Estimated by a model fitted to DFT

{"formula": "Fm-3m MgSe(100) on P63/mmc WSe2(0001)", "xc": "ML-predicted r²SCAN+rVV10", "work of separation W_sep [J m-2]": 0.32}
{"formula": "Fd-3m C(100)/Pm-3m K3AuO(110) interface", "xc": "ML-predicted r²SCAN+rVV10", "work of separation W_sep [J m-2]": 1.06}